Neural-network predictions for known or invented materials (not calculations):

[ML-r²SCAN] Li2PbCd13Se16 (space group I-42m): G-modulus = 14 GPa
[ML-RPBE] Li3Pd4Bi (space group Pmma), (111) surface: energy of adsorption of CO (GGA-RPBE) = -1.4 eV
[ML-r²SCAN] AlHfZrOx glass (Al:Hf:Zr = 48:46:6) (remark: a learned potential made the glass): static relative permittivity = 15
[ML-DD-RSH-CAM] HfSnSi2Se7 (space group C2), selenium vacancy defect (VSe) (remark: further charges may be stable): trap level E_t − E_v (0/−) = 1.4 eV
[ML-r²SCAN] amorphous Si46Ta30Ti20Al4 oxide (remark: a learned potential made the glass): estimated E_g including tail states = 3.4 eV
[ML-r²SCAN] KCu2H3Se2O10 (space group C2/m): effective mass of holes = 7 m₀
[ML-r²SCAN] Zr3CP2 (space group Immm), C and P on each other's sites, charge: 0: defect formation energy E_form of a closely spaced antisite pair = 2.4 eV
[ML-r2SCAN+rVV10] P63/mmc BN(0001) on Ia-3 In2O3(100) (remark: this method failed a lab check): W_sep = 0.6 J/m²
[ML-r²SCAN] crystalline Sn3Tc/SiO2 stack (remark: a learned potential made the glass): unrelaxed work of separation = 0.1 J/m²
[ML-r2SCAN with HSE06 band edges] CaLaMgTaO6 (space group Pc), oxygen-site nitrogen (NO) (remark: further charges may be stable): trap level E_t − E_v (0/−) = 2.1 eV
[ML-r2SCAN+rVV10] H15SeS19N3O6 (space group R-3): effective mass of holes = 9 m₀
[ML-HSE] C13H11BrO5 (space group P-1): high-frequency dielectric constant ε_∞ = 2.9